Estimates from a network trained on simulations for real and hypothetical materials

We ran ML-r2SCAN+U on CrZnSbF6 [C2/c, no. 15] and found that its distance to the next valence band of its spin is 0.010 eV.

We ran ML-r2SCAN on U2PaK3O9 [P-3m1, no. 164] and found that its distance to the next valence band of its spin is 1.065 eV.